| Crystal | Space group | Functional | Reflectivity (550 nm) [%] |
|---|---|---|---|
| MgBi2Mo | P4/mmm | ML-r2SCAN meta-GGA | 56.1 |
| NbFeIr | Fddd | ML-r2SCAN meta-GGA | 57.7 |
| Fe2Ru2O7 | Fd-3m | ML-r2SCAN meta-GGA | 28.8 |
| Ba2Rh3PtY2 | Cmmm | ML-r2SCAN meta-GGA | 48.4 |
| Sr3Zn3In2 | Cmcm | ML-r2SCAN meta-GGA | 58.0 |
| Hf4ScTi4GeMo2 | I4/mmm | ML-r2SCAN meta-GGA | 52.0 |
| TiWSe3 | P2_1/m | ML-r2SCAN meta-GGA | 34.5 |
| BaLaAl2Ni2 | P-3m1 | ML-r2SCAN meta-GGA | 53.7 |
| Pr2YZr3As2Rh7 | C2/m | ML-r2SCAN meta-GGA | 50.2 |
| NiRhTe4 | C2/m | ML-r2SCAN meta-GGA | 59.6 |
| YAgGe | Pnma | ML-r2SCAN meta-GGA | 50.9 |
| CaInTe4 | C2/m | ML-r2SCAN+rVV10 | 45.6 |
| SrMgGa4 | P6/mmm | ML-r2SCAN meta-GGA | 63.5 |
| Sc4B8Ir6Ru3 | Fd-3m | ML-r2SCAN meta-GGA | 48.8 |
| Sc2AuPt3Si4 | P-4m2 | ML-r2SCAN meta-GGA | 44.3 |
| La5Au2Sb | I4/mcm | ML-r2SCAN meta-GGA | 49.5 |
| Mg3Zn4Ga3Co4 | P3m1 | ML-r2SCAN meta-GGA | 53.3 |
| HfZr4Zn2Ga2 | P6_3/mmc | ML-r2SCAN meta-GGA | 51.1 |
| Y3RhS2 | Immm | ML-r2SCAN meta-GGA | 34.1 |
| Ca2MgAu2 | P4/mbm | ML-r2SCAN meta-GGA | 71.6 |
| AgSc2Te4 | R-3m | ML-r2SCAN meta-GGA | 32.0 |
| PtGaAl | Pnma | ML-r2SCAN meta-GGA | 63.8 |
| Sc6Ag5In | Cmmm | ML-r2SCAN meta-GGA | 38.9 |
| Ba2SrCa3AlPd3 | P4/nmm | ML-r2SCAN meta-GGA | 55.9 |